Approximate values from a learned model for known or invented materials (not first-principles results):

monolayer phosphorene on Bi(0001) by ML-r2SCAN+rVV10 → work of adhesion W$_{adh}$ for rigid separation 0.36 J m-2
Al(110)–MoSSe monolayer (Se side down) interface by ML-r2SCAN+rVV10 → work of adhesion W$_{adh}$ for rigid separation 0.60 J m-2
CoSi$_2$(110)–BiOI monolayer interface by ML-r2SCAN+rVV10 → work of adhesion W$_{adh}$ for rigid separation 0.32 J m-2
monolayer GaS on Al(100) by ML-r2SCAN+rVV10 → work of adhesion W$_{adh}$ for rigid separation 0.27 J m-2
Pb(100)–SnS monolayer interface by ML-r2SCAN+rVV10 → work of adhesion W$_{adh}$ for rigid separation 0.44 J m-2
monolayer SnSe on HfTe2 by ML-r2SCAN+rVV10 → work of adhesion W$_{adh}$ for rigid separation 0.33 J m-2
Ti(10$\bar{1}$0)–MoSSe monolayer (S side down) interface by ML-r2SCAN+rVV10 → work of adhesion W$_{adh}$ for rigid separation 4.58 J m-2
Pd(111)–Bi$_2$Te$_3$ monolayer interface by ML-r2SCAN+rVV10 → work of adhesion W$_{adh}$ for rigid separation 1.86 J m-2
monolayer HfS2 on ZrSiSe by ML-r2SCAN+rVV10 → work of adhesion W$_{adh}$ for rigid separation 0.25 J m-2
Re(0001)–TiS$_3$ monolayer interface by ML-r2SCAN+rVV10 → work of adhesion W$_{adh}$ for rigid separation 3.77 J m-2
monolayer BiOBr on Tl(10-10) by ML-r2SCAN+rVV10 → work of adhesion W$_{adh}$ for rigid separation 0.31 J m-2
monolayer MoSi2N4 on Tl(0001) by ML-r2SCAN+rVV10 → work of adhesion W$_{adh}$ for rigid separation 0.33 J m-2
monolayer α-In2Se3 (tetrahedral In down) on Os(0001) by ML-r2SCAN+rVV10 → work of adhesion W$_{adh}$ for rigid separation 2.60 J m-2
ZrTe$_2$–InSe monolayer interface by ML-r2SCAN+rVV10 → work of adhesion W$_{adh}$ for rigid separation 0.26 J m-2
monolayer WSSe (Se side down) on IrO2(110) by ML-r2SCAN+rVV10 → work of adhesion W$_{adh}$ for rigid separation 0.51 J m-2
monolayer h-BN on NbSe2 by ML-r2SCAN+rVV10 → work of adhesion W$_{adh}$ for rigid separation 0.27 J m-2